These calculated values have been blurred a little, so none is exact

{"formula": "monoclinic HfO2", "case": "Zr_Hf-H_i pair", "xc": "approximate HSE06", "transition level above valence band (+1/-1) [eV]": 3.71}
{"formula": "HfZrO4", "sg": "Pc", "case": "nearest-neighbour configuration of the Mg-on-Hf substitution and the La_Hf substitutional defect, an ordered alloy", "xc": "approximate HSE06", "remark": "the host may rearrange around Mg_Hf(0)", "complex binding energy, La_Hf(-1) + Mg_Hf(0) → La_Hf–Mg_Hf(-1) [eV]": 1.29}
{"formula": "α-Al2O3", "case": "C at a site normally held by Al and F at a site normally held by O on neighbouring sites", "xc": "approximate HSE06", "remark": "C_Al–F_O can rearrange into a lower defect", "complex binding energy, C_Al(-1) + F_O(+1) → C_Al–F_O(0) [eV]": 1.06}
{"formula": "monoclinic ZrO2", "sg": "P21/c", "case": "N_O-Y_Zr complex", "xc": "approximate HSE06", "remark": "N_O–Y_Zr(+6) has rearranged away from the named sites; the host may rearrange around N_O–Y_Zr(+6); N_O–Y_Zr(+6) may not be converged; the host may rearrange around Y_Zr(+1)", "association energy for N_O(+5) + Y_Zr(+1) → N_O–Y_Zr(+6) [eV]": 0.88}
{"formula": "Si (silicon)", "case": "vanadium hopping between interstitial positions, doubly positive, unpaired electrons: 3", "xc": "approximate r2SCAN", "ΔE_m for 3D migration [eV]": 1.26}
{"formula": "4H-SiC", "case": "Cl on C's site next to interstitial N", "xc": "approximate HSE06", "remark": "Cl_C–N_i(+2) is lower with its parts further apart; N_i can rearrange into a lower defect", "binding energy (positive if they attract) (Fermi level at the valence band's top) [eV]": -1.62}
{"formula": "cubic GaAs", "case": "empty As lattice site and the O-on-As substitution on neighbouring sites", "xc": "approximate HSE06", "remark": "the host may rearrange around O_As–v_As(+2); O_As–v_As can rearrange into a lower defect; v_As can rearrange into a lower defect", "binding energy (attraction positive) for O_As(+1) + v_As(+1) → O_As–v_As(+2) [eV]": 0.38}
{"formula": "α-GaN", "case": "nearest-neighbour configuration of a single N vacancy and the Be-on-Ga substitution", "xc": "approximate HSE06", "depth of the +2/0 level below the CBM [eV]": 2.35}